Hf5Te4(110) (I4/m)/YScO3(100) (Pnma) interface by ML-r²SCAN+rVV10 with HSE06 band edges (remark: this method failed a lab check) => n-type Schottky barrier height 2.0 eV
AuSn(0001) (P6_3/mmc)/CdAs2(110) (I4_122) interface by ML-r²SCAN+rVV10 with HSE06 band edges (remark: this method failed a lab check) => n-type Schottky barrier height 0.2 eV
W2C(101) (Pbcn)/LaSF(001) (P4/nmm) interface by ML-r²SCAN+rVV10 with HSE06 band edges (remark: this method failed a lab check) => n-type Schottky barrier height -0.2 eV
Pnma PtSi(101) on Pnma Sb2Se3(100) by ML-r²SCAN+rVV10 with HSE06 band edges (remark: this method failed a lab check) => n-type Schottky barrier height 0.5 eV
Hf2Ge(211) (I4/mcm)/TiO2(110) (P4_2/mnm) interface by ML-r²SCAN+rVV10 with HSE06 band edges (remark: this method failed a lab check) => n-type Schottky barrier height 0.4 eV
P63/mmc Ti3Al(10-10) on R-3m AgHF2(01-12) by ML-r²SCAN+rVV10 with HSE06 band edges (remark: this method failed a lab check) => n-type Schottky barrier height 0.8 eV
Ti3Al(0001) (P6_3/mmc)/ZnSb2O6(100) (P4_2/mnm) interface by ML-r²SCAN+rVV10 with HSE06 band edges (remark: this method failed a lab check) => n-type Schottky barrier height -0.6 eV
PrB6(111) (Pm-3m)/KLaTe2(0001) (R-3m) interface by ML-r²SCAN+rVV10 with HSE06 band edges (remark: this method failed a lab check; 4f levels left out) => n-type Schottky barrier height 1.9 eV
Fm-3m VH2(111) on Fm-3m MnO(100) by ML-r²SCAN+rVV10 with HSE06 band edges (remark: this method failed a lab check) => n-type Schottky barrier height 1.4 eV
Cu3Au(100) (Pm-3m)/BaSi2O5(100) (Pnma) interface by ML-r²SCAN+rVV10 with HSE06 band edges (remark: this method failed a lab check) => n-type Schottky barrier height 2.7 eV
NiSi(111) (Pnma)/BaMg2P2(0001) (P-3m1) interface by ML-r²SCAN+rVV10 with HSE06 band edges (remark: this method failed a lab check) => n-type Schottky barrier height 0.4 eV
Be(10-11) (P6_3/mmc)/ZnSnP2(110) (I-42d) interface by ML-r²SCAN+rVV10 with HSE06 band edges (remark: this method failed a lab check) => n-type Schottky barrier height 0.6 eV
P63/mmc MnSb(10-10) on R3m MoS2(0001) by ML-r²SCAN+rVV10 with HSE06 band edges (remark: this method failed a lab check) => n-type Schottky barrier height 0.6 eV
NbAs(001) (I4_1md)/ZnSe(110) (F-43m) interface, lattice match 2 by ML-r²SCAN+rVV10 with HSE06 band edges (remark: this method failed a lab check) => n-type Schottky barrier height 0.7 eV
Co2Si(001) (Pnma)/RbErO2(10-14) (R-3m) interface by ML-r²SCAN+rVV10 with HSE06 band edges (remark: this method failed a lab check; 4f levels left out) => n-type Schottky barrier height 1.9 eV
R-3m LiPb(01-12) on P-4m2 AlInAs2(100) [zincblende (110)] by ML-r²SCAN+rVV10 with HSE06 band edges (remark: this method failed a lab check) => n-type Schottky barrier height 0.6 eV
NbN(100) (Fm-3m)/CdSnP2(110) (I-42d) interface by ML-r²SCAN+rVV10 with HSE06 band edges (remark: this method failed a lab check) => n-type Schottky barrier height 0.5 eV
Ba3SnO(110) (Pm-3m)/BAsO4(100) (I-4) interface, lattice match 2 by ML-r²SCAN+rVV10 with HSE06 band edges (remark: this method failed a lab check) => n-type Schottky barrier height 1.2 eV
Ti3Al(10-10) (P6_3/mmc)/Bi2O2Se(112) (I4/mmm) interface by ML-r²SCAN+rVV10 with HSE06 band edges (remark: this method failed a lab check) => n-type Schottky barrier height -0.5 eV
CuAu(001) (P4/mmm)/Ca4Al6O13(100) (I-43m) interface by ML-r²SCAN+rVV10 with HSE06 band edges (remark: this method failed a lab check) => n-type Schottky barrier height 1.4 eV
CuAl(001) (C2/m)/KNbO3(100) (Amm2) interface, lattice match 2 by ML-r²SCAN+rVV10 with HSE06 band edges (remark: this method failed a lab check) => n-type Schottky barrier height -0.1 eV
Pnma TiB(101) on Pnma BaCu2S2(100) by ML-r²SCAN+rVV10 with HSE06 band edges (remark: this method failed a lab check) => n-type Schottky barrier height 0.8 eV
P-3m1 Sc2C(0001) on Fm-3m KF(100) by ML-r²SCAN+rVV10 with HSE06 band edges (remark: this method failed a lab check) => n-type Schottky barrier height 0.6 eV
I4/mmm MoSi2(001) on Cmcm MgTi2O5(001) by ML-r²SCAN+rVV10 with HSE06 band edges (remark: this method failed a lab check) => n-type Schottky barrier height 0.7 eV
R-3m Bi(01-12) on I4mm BaSrTi2O6(100) [perovskite (110)] by ML-r²SCAN+rVV10 with HSE06 band edges (remark: this method failed a lab check) => n-type Schottky barrier height 0.3 eV
Hf(10-11) (P6_3/mmc)/CdSe(111)A (F-43m) interface, lattice match 4 by ML-r²SCAN+rVV10 with HSE06 band edges (remark: this method failed a lab check) => n-type Schottky barrier height -0.2 eV
Ni2Si(001) (Pnma)/BaAgP(11-20) (P6_3/mmc) interface, lattice match 3 by ML-r²SCAN+rVV10 with HSE06 band edges (remark: this method failed a lab check) => n-type Schottky barrier height 0.3 eV
Fe(100) (Im-3m)/YCuS2(100) (Pnma) interface by ML-r²SCAN+rVV10 with HSE06 band edges (remark: this method failed a lab check) => n-type Schottky barrier height 0.8 eV
FeCo(110) (Pm-3m)/SrZrO3(100) (Pm-3m) interface by ML-r²SCAN+rVV10 with HSE06 band edges (remark: this method failed a lab check) => n-type Schottky barrier height 1.8 eV
Pm-3m TaIr3(100) on I4/mmm SnF4(001) by ML-r²SCAN+rVV10 with HSE06 band edges (remark: this method failed a lab check) => n-type Schottky barrier height 0.1 eV
TaTe2(20-1) (C2/m)/LaCuOSe(100) (P4/nmm) interface by ML-r²SCAN+rVV10 with HSE06 band edges (remark: this method failed a lab check) => n-type Schottky barrier height 2.2 eV
VN(100) (Fm-3m)/Mg3NF3(100) (Pm-3m) interface by ML-r²SCAN+rVV10 with HSE06 band edges (remark: this method failed a lab check) => n-type Schottky barrier height 2.1 eV